ML-DD-RSH-CAM gives As vacancy in BaCaAsF (P4/nmm) (remark: further charges may be stable) a charge-state transition level (+/0) referenced to the VBM of 2.42 eV.
ML-r2SCAN+rVV10 with HSE06 band edges gives a Cl_Te center in ordered YMg₁.₅Cd₀.₅AlTe₅ (C2/m) (remark: further charges may be stable) a charge-state transition level (+/0) referenced to the VBM of 1.41 eV.
ML-HSE06 predicts that a Caᵢ center in ordered CdTe₀.₂₅Se₀.₇₅ (Pmm2) (remark: further charges may be stable) has a charge-state transition level (+/0) referenced to the VBM of 1.29 eV.
ML-r2SCAN+rVV10 with HSE06 band edges predicts that a S_N center in Ti₄Ge₆N₁₃Cl (P2₁/c) (remark: further charges may be stable) has a charge-state transition level (+/0) referenced to the VBM of 2.31 eV.
ML-HSE06 gives interstitial Zn in Sr5ZnO6 (C2/m) (remark: further charges may be stable) a charge-state transition level (+/0) referenced to the VBM of 3.48 eV.
ML-r2SCAN with HSE06 band edges gives a V_F center in KNbF₆ (potassium hexafluoroniobate(V)) (P4₂/mcm) (remark: further charges may be stable) a charge-state transition level (+/0) referenced to the VBM of 5.75 eV.
ML-r2SCAN with HSE06 band edges predicts that a V_F center in C₁₈H₆F₆N₂O₄ (P2₁/c) (remark: further charges may be stable) has a charge-state transition level (+/0) referenced to the VBM of 0.72 eV.
ML-HSE06 gives a Co_Al center in AgCd₂AlO₄ (I4̄2m) (remark: further charges may be stable) a charge-state transition level (+/0) referenced to the VBM of 0.41 eV.
ML-r2SCAN+rVV10 with HSE06 band edges predicts that Gd on Zn's site in Cu2ZnGeTe3S (Cm) (remark: further charges may be stable; 4f levels left out) has a charge-state transition level (+/0) referenced to the VBM of 0.50 eV.
ML-r2SCAN with HSE06 band edges gives an Oᵢ center in AuSbO₄ (I4̄) (remark: further charges may be stable) a charge-state transition level (+/0) referenced to the VBM of 1.15 eV.
ML-r2SCAN+rVV10 with HSE06 band edges gives interstitial S in BaCa5S6 (C2/m) (remark: further charges may be stable) a charge-state transition level (+/0) referenced to the VBM of 0.34 eV.
ML-HSE06 predicts that a Ge_As center in TaRuAs (F4̄3m) (remark: further charges may be stable) has a charge-state transition level (+/0) referenced to the VBM of 0.09 eV.
ML-DD-RSH-CAM predicts that a Sᵢ center in CuAlS₂ (copper aluminium disulphide) (P4̄m2) (remark: further charges may be stable) has a charge-state transition level (+/0) referenced to the VBM of 0.62 eV.
ML-HSE06 predicts that Si on Ga's site in AgGa3As2Se2 (P-4m2) (remark: further charges may be stable) has a charge-state transition level (+/0) referenced to the VBM of 0.96 eV.
ML-r2SCAN with HSE06 band edges gives an Al_Zn center in Mg₅ZnO₆ (C2/m) (remark: further charges may be stable) a charge-state transition level (+/0) referenced to the VBM of 5.51 eV.
ML-r2SCAN with HSE06 band edges gives V on Zr's site in Ca3HfZr2N6 (C2/m) (remark: further charges may be stable) a charge-state transition level (+/0) referenced to the VBM of 0.89 eV.
ML-r2SCAN+rVV10 with HSE06 band edges predicts that a Tm_Na center in NaGaTi₂O₆ (Cmcm) (remark: further charges may be stable; 4f levels left out) has a charge-state transition level (+/0) referenced to the VBM of 4.47 eV.
ML-HSE06 gives a N_Se center in KLiTiSe₂O (P2₁) (remark: further charges may be stable) a charge-state transition level (+/0) referenced to the VBM of 0.43 eV.
ML-r2SCAN with HSE06 band edges gives a Cl_O center in LaCuOSe (lanthanum copper oxyselenide) (P4/nmm) (remark: further charges may be stable) a charge-state transition level (+/0) referenced to the VBM of 2.45 eV.
ML-HSE06 predicts that Mn on Bi's site in Bi2O3 (Pccn) (remark: further charges may be stable) has a charge-state transition level (+/0) referenced to the VBM of 0.99 eV.
ML-r2SCAN with HSE06 band edges predicts that a Pm_Ba center in BaMoO₄ (barium molybdate(VI)) (I4₁/a) (remark: further charges may be stable; 4f levels left out) has a charge-state transition level (+/0) referenced to the VBM of 4.49 eV.
ML-r2SCAN with HSE06 band edges predicts that a Hᵢ center in BaLa₂O₄ (P2₁/c) (remark: further charges may be stable) has a charge-state transition level (+/0) referenced to the VBM of 3.47 eV.
ML-HSE06 gives a Znᵢ center in Zn₅Al₂S₈ (P2₁/m) (remark: further charges may be stable) a charge-state transition level (+/0) referenced to the VBM of 2.41 eV.
ML-HSE06 predicts that a V_Mg center in MgSbO₂Br (C2) (remark: further charges may be stable) has a charge-state transition level (+/0) referenced to the VBM of 0.49 eV.
ML-HSE06 predicts that Zr on Er's site in ErBi2O4Cl (P4/mmm) (remark: further charges may be stable; 4f levels left out) has a charge-state transition level (+/0) referenced to the VBM of 2.45 eV.
ML-r2SCAN with HSE06 band edges predicts that a Si_Ga center in chalcopyrite Ga₀.₅Al₀.₅P (remark: further charges may be stable) has a charge-state transition level (+/0) referenced to the VBM of 2.23 eV.
ML-r2SCAN with HSE06 band edges predicts that an O_P center in RuP₃ (P1̄) (remark: further charges may be stable) has a charge-state transition level (+/0) referenced to the VBM of 1.23 eV.
ML-r2SCAN with HSE06 band edges predicts that a Se_Sb center in Na₃SbO₃ (I4̄3m) (remark: further charges may be stable) has a charge-state transition level (+/0) referenced to the VBM of 2.59 eV.
ML-r2SCAN+rVV10 with HSE06 band edges gives a Sᵢ center in Fr₇Cs₂B₂Sb₇S₂₁ (P1̄) (remark: further charges may be stable) a charge-state transition level (+/0) referenced to the VBM of 0.47 eV.
ML-HSE06 predicts that a Mn_Sc center in orthorhombic scandium tungstate (remark: further charges may be stable) has a charge-state transition level (+/0) referenced to the VBM of 1.40 eV.
ML-r2SCAN with HSE06 band edges predicts that a Sb_P center in Ca₅Ga₂P₆ (Pbam) (remark: further charges may be stable) has a charge-state transition level (+/0) referenced to the VBM of 0.13 eV.
ML-r2SCAN with HSE06 band edges predicts that an Oᵢ center in UWO₆ (R3̄) (remark: further charges may be stable) has a charge-state transition level (+/0) referenced to the VBM of 1.56 eV.